Formula & Functional & Remark & Electron barrier [eV] \\
\hline
Ga(010)–BiOBr monolayer interface & ML-r2SCAN+rVV10 with HSE06 band edges & this method failed a lab check & -0.29 \\